Estimates, from a fitted model

In addition, the ML-estimated incompressibility of Sc0.03In0.97I2 is 15.2 GPa.
Key facts about HgBr0.05Cl0.95
• ML-estimated incompressibility: 18.3 GPa
Ge3Al2(SiO4)3 / ML-estimated bulk modulus B / 126 GPa
yeah TiEuMoO6 has an ML-estimated bulk modulus of 137 GPa